Neural-network predictions for possibly hypothetical materials (not calculations)

With ML-r²SCAN+rVV10 with HSE06 band edges, we obtain for Fe on U's site in Cs2Li2US4 (C2/m) (in the growth that favours it most) (remark: further charges may be stable) an E_form (EF at midgap) of 1.24 eV. With ML-r²SCAN with HSE06 band edges, we obtain for the O self-interstitial (Oᵢ) in Nb₄Ba₅O₁₅ (#3) (Δμ at the growth limit of lowest defect ΔHf) (remark: further charges may be stable) an E_form (EF at midgap) of 1.85 eV. With ML-r²SCAN with HSE06 band edges, we obtain for a Sb vacancy (V_Sb) in CuSbSe₂ (#122) (Δμ at the growth limit of lowest defect ΔHf) (remark: further charges may be stable) an E_form (EF at midgap) of 0.38 eV. With ML-r²SCAN+rVV10 with HSE06 band edges, we obtain for Si on Sb's site in SbPS4 (P-1) (in the growth that favours it most) (remark: further charges may be stable) an E_form (EF at midgap) of 1.14 eV. With ML-r²SCAN with HSE06 band edges, we obtain for interstitial Pd (Pdᵢ) in In₂Ba₃O₆ (#139) (Δμ at the growth limit of lowest defect ΔHf) (remark: further charges may be stable) an E_form (EF at midgap) of 1.68 eV. Calculations on S on the O site (S_O) in HfCa₂O₄ (#55) with an ML model of the study of a defect (r²SCAN, against HSE06's band edges) (remark: further charges may be stable) yield a ΔEf of the defect at midgap under optimal growth conditions for its formation of 1.82 eV. With ML-r²SCAN+rVV10 with HSE06 band edges, we obtain for an Al vacancy (V_Al) in Ag₆Al₃K₉As₄ (#119) (Δμ at the growth limit of lowest defect ΔHf) (remark: further charges may be stable) an E_form (EF at midgap) of 1.38 eV. Calculations on Br on the O site (Br_O) in orthorhombic TiLa₂O₅ (Δμ at the growth limit of lowest defect ΔHf) with ML-r²SCAN with HSE06 band edges (remark: further charges may be stable) yield an E_form (EF at midgap) of 0.29 eV. With ML-r²SCAN with HSE06 band edges, we obtain for F on the O site (F_O) in CaSr₂TeO₆ (#225) (Δμ at the growth limit of lowest defect ΔHf) (remark: further charges may be stable) an E_form (EF at midgap) of 0.97 eV. With ML-r²SCAN with HSE06 band edges, we obtain for N on the S site (N_S) in SnKAsS₄ (#14) (Δμ at the growth limit of lowest defect ΔHf) (remark: further charges may be stable) an E_form (EF at midgap) of 2.74 eV. Calculations on F on O's site in Ca2SnO4 (Pbam) (in the growth that favours it most) with ML-r²SCAN with HSE06 band edges (remark: further charges may be stable) yield an E_form (EF at midgap) of -0.21 eV. Calculations on silver-site erbium in Ag6Zn3Sn3Se4S8 (Cm, #8) (at the chemical potential limit most favorable to the defect) with ML-r²SCAN with HSE06 band edges (remark: further charges may be stable) yield an E_form (EF at midgap) of 1.81 eV. Calculations on Mn on the Ti site (Mn_Ti) in TiSr₂O₄ (#139) with an ML model of the study of a defect (r²SCAN, against HSE06's band edges, with one trapped carrier's self-interaction removed) (remark: further charges may be stable) yield a ΔEf of the defect at midgap under optimal growth conditions for its formation of -0.33 eV. Calculations on Sn on Si's site in BaSnSi3O9 (P-6c2) (in the growth that favours it most) with ML-r²SCAN with HSE06 band edges (remark: further charges may be stable) yield an E_form (EF at midgap) of 1.72 eV. Calculations on B on the Sn site (B_Sn) in ordered SnTe₀.₂₅S₀.₇₅ (#2) (Δμ at the growth limit of lowest defect ΔHf) with ML-r²SCAN+rVV10 with HSE06 band edges (remark: further charges may be stable) yield an E_form (EF at midgap) of 1.93 eV. Calculations on F on the S site (F_S) in TiBa₂S₄ (#62) (Δμ at the growth limit of lowest defect ΔHf) with ML-r²SCAN+rVV10 with HSE06 band edges (remark: further charges may be stable) yield an E_form (EF at midgap) of 0.62 eV. Calculations on Mo on As's site in ScAsO4 (I41/amd) (in the growth that favours it most) with ML-r²SCAN with HSE06 band edges (remark: further charges may be stable) yield an E_form (EF at midgap) of -0.01 eV. Calculations on interstitial S in Sr2SiS4 (P-31c) (in the growth that favours it most) with ML-r²SCAN with HSE06 band edges (remark: further charges may be stable) yield an E_form (EF at midgap) of 0.81 eV. With ML-r²SCAN+rVV10 with HSE06 band edges, we obtain for Mo on the Te site (Mo_Te) in Mg₃Te₂Se (#9) (Δμ at the growth limit of lowest defect ΔHf) (remark: further charges may be stable) an E_form (EF at midgap) of 3.76 eV. Calculations on P on the Se site (P_Se) in InSe (#194) (Δμ at the growth limit of lowest defect ΔHf) with ML-r²SCAN+rVV10 with HSE06 band edges (remark: further charges may be stable) yield an E_form (EF at midgap) of 1.00 eV. With an ML model of the study of a defect (r²SCAN, against HSE06's band edges), we obtain for Fe on Ti's site in PbTiO3 (I4/m) (remark: further charges may be stable) a ΔEf of the defect at midgap under optimal growth conditions for its formation of 0.37 eV. Calculations on the Cl self-interstitial (Clᵢ) in SrCl₂ (#225) (Δμ at the growth limit of lowest defect ΔHf) with ML-r²SCAN with HSE06 band edges (remark: further charges may be stable) yield an E_form (EF at midgap) of 1.17 eV. With ML-r²SCAN with HSE06 band edges, we obtain for C on the N site (C_N) in c-BN (Δμ at the growth limit of lowest defect ΔHf) (remark: further charges may be stable) an E_form (EF at midgap) of 0.67 eV. Calculations on Zr on the Y site (Zr_Y) in Y₂SO₆ (#136) (Δμ at the growth limit of lowest defect ΔHf) with ML-r²SCAN with HSE06 band edges (remark: further charges may be stable) yield an E_form (EF at midgap) of 0.59 eV.